Estimated by a model fitted to DFT

| crystal | symmetry | case | functional | remark | result |
|---|---|---|---|---|---|
| polar orthorhombic HfO2 | - | iodine in place of one oxygen atom beside carbon at an oxygen site | ML-HSE06 | shallow levels aren't counted | energy of the +1/-1 transition below the conduction band bottom 2.79 eV |
| β-Ga2O3 | - | zinc at a gallium site next to a fluorine atom at an interstitial site | ML-HSE06 | shallow levels aren't counted | CBM-referenced depth of ε(0/-1) 2.85 eV |
| hafnon (HfSiO4) | - | zirconium atom occupying a hafnium site next to a silicon vacancy | surrogate HSE06 | shallow levels aren't counted | transition level below conduction band (-1/-4) 4.19 eV |
| monoclinic ZrO2 | P21/c | Ba on Zr's site next to interstitial vanadium (V, which isn't a vacancy) | ML-HSE06 | shallow levels aren't counted | (1+/3+) defect level below the bottom of the conduction band 4.29 eV |
| β-Si3N4 | - | C_Si-Re_Si complex | ML-HSE06 | shallow levels aren't counted | -1/-2 level below the conduction band minimum 1.65 eV |
| rhombohedral perovskite LaAlO3 | - | Ca_La-Li_Al pair | ML-predicted HSE06 | shallow levels aren't counted | energy of the -2/-3 transition below the conduction band bottom 4.14 eV |
| alpha-Al2O3 | - | substitutional C on the O site in the first coordination shell of Li at an interstitial site | ML-estimated HSE06 | shallow levels aren't counted | ε(+7/+5) measured down from the conduction band edge 7.45 eV |
| ZB GaAs | - | first-neighbour pair formed by a single Be interstitial and the In-on-Ga substitution | ML-predicted HSE06 | shallow levels aren't counted | distance of the +2/0 level below the conduction band 0.33 eV |
| fluorite CeO2 | - | 1NN complex of one C atom in place of a host O atom with substitutional Sc on the Ce site | ML-estimated HSE06 | shallow levels aren't counted | energy of the +1/-1 transition below the conduction band bottom 0.8 eV |
| anatase TiO2 | I41/amd | nearest-neighbor pair of an Y_Ti substitution and substitutional Cu on the Ti sublattice | ML-HSE06 | shallow levels aren't counted | transition level below conduction band (0/-1) 2.5 eV |
| orthorhombic Si2N2O | - | single S atom replacing O paired with Al at a site normally held by Si at nearest-neighbour distance | ML-predicted HSE06 | shallow levels aren't counted | +1/0 thermodynamic level below the CBM 5.38 eV |
| wurtzite ZnO | P63mc | La substituting for Zn beside Ag on the Zn site | surrogate HSE06 | shallow levels aren't counted | CBM-referenced depth of ε(+1/0) 1.77 eV |
| HfZrO4 | Pc | Cu interstitial as a nearest neighbour of Mn at an interstitial site, an ordered alloy | ML-predicted HSE06 | shallow levels aren't counted | depth of the +1/0 level below the CBM 1.4 eV |